Output of a DFT surrogate for known or invented materials (not simulated directly)

With ML-r²SCAN and HSE06, we obtain for CuSr2V2O8 (copper strontium vanadium oxide) in P2_1/c, No. 14 a band center of the strongest IR absorption of 804 cm^-1.
Calculations on C17H13NO4Ti in P2_1, No. 4 with ML-r²SCAN+rVV10 and r²SCAN yield a band center of the strongest IR absorption of 1348 cm^-1.
With ML-r²SCAN+U and HSE06, we obtain for NiMn(BO3)2 in R-3 a band center of the strongest IR absorption of 1234 cm^-1.
With ML-r²SCAN+U and HSE06, we obtain for MgZnSi2SO7 in P2_1/m, No. 11 a band center of the strongest IR absorption of 949 cm^-1.
With ML-r2SCAN, we obtain for monoclinic double perovskite La2MgHfO6 a band center of the strongest IR absorption of 293 cm^-1.
Calculations on Rb2RuRhO4 (rubidium ruthenium rhodium oxide) in C2/m, No. 12 with ML-r2SCAN yield a band center of the strongest IR absorption of 512 cm^-1.
Calculations on Tl2CdSnTe4 (thallium cadmium tin telluride) in I-42m, No. 121 with ML-r2SCAN yield a band center of the strongest IR absorption of 129 cm^-1.
Calculations on Ca6IrN5 (calcium iridium nitride) in Cmcm, No. 63 with ML-r²SCAN and HSE06 yield a band center of the strongest IR absorption of 595 cm^-1.
Calculations on CeNpPbS6 in P2 with ML-r2SCAN yield a band center of the strongest IR absorption of 188 cm^-1.
Calculations on Al7La(BrO3)6 in Pbcn, No. 60 with ML-r²SCAN and HSE06 yield a band center of the strongest IR absorption of 600 cm^-1.
Calculations on CdZnSi2P4 in I-4 with ML-r2SCAN yield a band center of the strongest IR absorption of 476 cm^-1.
Calculations on BeGe4N6 in Pnma, No. 62 with ML-r²SCAN+rVV10 and r²SCAN yield a band center of the strongest IR absorption of 740 cm^-1.
With ML-r2SCAN, we obtain for Ca5B4TeO14 in P4/mnc, No. 128 a band center of the strongest IR absorption of 1339 cm^-1.
Calculations on Tl3NaW2O8 (thallium sodium tungsten oxide) in R3, No. 146 with ML-r2SCAN yield a band center of the strongest IR absorption of 819 cm^-1.
With ML-r²SCAN and HSE06, we obtain for BiThS3 (bismuth thorium sulfide) in Pnma, No. 62 a band center of the strongest IR absorption of 140 cm^-1.
Calculations on BaCa3Ge2 (barium calcium germanide) in Pmc2_1, No. 26 with ML-r2SCAN yield a band center of the strongest IR absorption of 137 cm^-1.
Calculations on Fe2SnPt2S8 (iron tin platinum sulfide) in P4_2/m, No. 84 with ML-r²SCAN+rVV10 and r²SCAN yield a band center of the strongest IR absorption of 316 cm^-1.
With ML-r2SCAN, we obtain for Sr3GeO5 in I4cm, No. 108 a band center of the strongest IR absorption of 557 cm^-1.
With ML-r2SCAN, we obtain for MnAsO4 in P2_1/c, No. 14 a band center of the strongest IR absorption of 775 cm^-1.
With ML-r2SCAN, we obtain for LaAsO4 in P1, No. 1 a band center of the strongest IR absorption of 775 cm^-1.
With ML-r²SCAN+U and HSE06, we obtain for SrCrSn(PO4)3 in R-3, No. 148 a band center of the strongest IR absorption of 1001 cm^-1.
Calculations on BeMnF6 (beryllium manganese fluoride) in R-3, No. 148 with ML-r²SCAN+U and HSE06 yield a band center of the strongest IR absorption of 715 cm^-1.
Calculations on CsRbTb2Sn2S8 in P2_12_12_1, No. 19 with ML-r²SCAN+rVV10 and r²SCAN yield a band center of the strongest IR absorption of 272 cm^-1.
With ML-r2SCAN, we obtain for CaTa2N4 in Cc a band center of the strongest IR absorption of 522 cm^-1.